Estimated by a model fitted to DFT

Calculations on orthorhombic Ru2Si(001) on top of cubic HfN(100) with ML-estimated r2SCAN+rVV10 yield a work of separation per unit area of 3.41 J/m².
With ML-estimated r2SCAN+rVV10, we obtain for orthorhombic CdP2(110) on top of cubic CeO2(110) a work of separation per unit area of 0.9 J/m².
Calculations on C11b TaNi2(110) on top of hexagonal Ru(10-10) with ML-estimated r2SCAN+rVV10 yield a work of separation per unit area of 5.8 J/m².
Calculations on cubic V3Sb(100) on top of orthorhombic RuP2(010) with ML-estimated r2SCAN+rVV10 (remark: this method failed a lab check: work of separation) yield a work of separation per unit area of 3.16 J/m².
Calculations on body-centered cubic W(100) on top of hexagonal Re(10-10) with ML-estimated r2SCAN+rVV10 yield a work of separation per unit area of 5.79 J/m².
With ML-estimated r2SCAN+rVV10, we obtain for hexagonal NiSb(10-10) on top of orthorhombic CdP2(010) (remark: this method failed a lab check: work of separation) a work of separation per unit area of 0.81 J/m².
With ML-estimated r2SCAN+rVV10, we obtain for P6422 TaSi2(0001) on I4/mmm Pt2Si(101) a work of separation per unit area of 3.6 J/m².
With ML-estimated r2SCAN+rVV10, we obtain for orthorhombic SrSn(010) on top of monoclinic ZrS3(001) (remark: this method failed a lab check: work of separation) a work of separation per unit area of 0.85 J/m².
Calculations on rhombohedral Ni3Se2(10-11) on top of rhombohedral KNdS2(10-14) with ML-estimated r2SCAN+rVV10 (remark: this method failed a lab check: work of separation) yield a work of separation per unit area of 0.82 J/m².
Calculations on cubic Laves phase PrMg2(110) on top of Mn5Si3-type Ti5Si3(10-10) with ML-estimated r2SCAN+rVV10 yield a work of separation per unit area of 2.71 J/m².
With ML-estimated r2SCAN+rVV10, we obtain for tetragonal MnIr(112) on top of cubic ScB12(110) a work of separation per unit area of 4.64 J/m².
With ML-estimated r2SCAN+rVV10, we obtain for hexagonal Co(0001) on top of monoclinic Ba2TiO4(001) (remark: this method failed a lab check: work of separation) a work of separation per unit area of 0.77 J/m².
With ML-estimated r2SCAN+rVV10, we obtain for hexagonal close-packed Os(10-10) on top of tetragonal Pd4Se(001) a work of separation per unit area of 4.34 J/m².
Calculations on zircon-type TbAsO4(100) on top of tetragonal SnO2(110) with ML-estimated r2SCAN+rVV10 yield a work of separation per unit area of 1.18 J/m².
Calculations on AlB2-type ThNi2(10-11) on top of rhombohedral CaPtF6(01-12) with ML-estimated r2SCAN+rVV10 (remark: this method failed a lab check: work of separation) yield a work of separation per unit area of 4.4 J/m².
With ML-estimated r2SCAN+rVV10, we obtain for rhombohedral SbI3(01-12) on top of rhombohedral Sb2Te2Se(0001) a work of separation per unit area of 0.21 J/m².
Calculations on cubic Co2MnSi(211) on top of fcc Cu(100) with ML-estimated r2SCAN+rVV10 yield a work of separation per unit area of 3.43 J/m².
With ML-estimated r2SCAN+rVV10, we obtain for CsCl-type PrMg(110) on top of fluorite-type PtIn2(110) a work of separation per unit area of 2.15 J/m².
Calculations on NaCl-type KI(100) on top of rhombohedral RbLuO2(10-14) with ML-estimated r2SCAN+rVV10 yield a work of separation per unit area of 0.3 J/m².
Calculations on Y(0001) on KBr(110) (rock salt structure) with ML-estimated r2SCAN+rVV10 (remark: this method failed a lab check: a work of adhesion's change between two substrates) yield an interface separation energy of 0.59 J/m².
With ML-estimated r2SCAN+rVV10, we obtain for Fm-3m Ag(110) on P21/c Ca3WO6(010) (remark: this method failed a lab check: work of separation) a work of separation per unit area of 0.97 J/m².
With ML-estimated r2SCAN+rVV10, we obtain for hexagonal BaAg5(0001) on top of cubic CoSi2(111) a work of separation per unit area of 2.03 J/m².
With ML-estimated r2SCAN+rVV10, we obtain for P6/mmm FeSn(20-21) on Pnma SrCO3(101) (remark: this method failed a lab check: work of separation) a work of separation per unit area of 0.66 J/m².
Calculations on a Re(0001) coating on Ta-terminated TaB2(0001) with ML-estimated r2SCAN+rVV10 (remark: this method has passed no lab check, and failed one on pairs that react) yield an interface separation energy of 5.7 J/m².
Calculations on a Li(110) coating on KBr(001) with ML-estimated r2SCAN+rVV10 (remark: this method failed a lab check: a work of adhesion's change between two substrates) yield an interface separation energy of 0.27 J/m².
With ML-estimated r2SCAN+rVV10, we obtain for P63/mcm Sc5Ge3(0001) on R-3m KYS2(0001) (remark: this method failed a lab check: work of separation) a work of separation per unit area of 0.9 J/m².
With ML-estimated r2SCAN+rVV10, we obtain for Chevrel-phase Mo3Te4(01-12) on top of hexagonal AuSn(10-11) a work of separation per unit area of 0.75 J/m².
With ML-estimated r2SCAN+rVV10, we obtain for tetragonal ZnF2(101) on top of rhombohedral MgCN2(11-20) a work of separation per unit area of 0.98 J/m².
With ML-estimated r2SCAN+rVV10, we obtain for Pm-3m TiIr3(100) on P63/mmc Zr(0001) a work of separation per unit area of 6.31 J/m².
With ML-estimated r2SCAN+rVV10, we obtain for ζ-Fe2N-type W2C(010) on top of cubic LaRh2(111) a work of separation per unit area of 3.75 J/m².
Calculations on P63mc CdS(10-10) on R-3m KYS2(0001) with ML-estimated r2SCAN+rVV10 yield a work of separation per unit area of 0.36 J/m².
Calculations on hexagonal C(0001) on top of cubic Nb3Sn(111) with ML-estimated r2SCAN+rVV10 yield a work of separation per unit area of 1 J/m².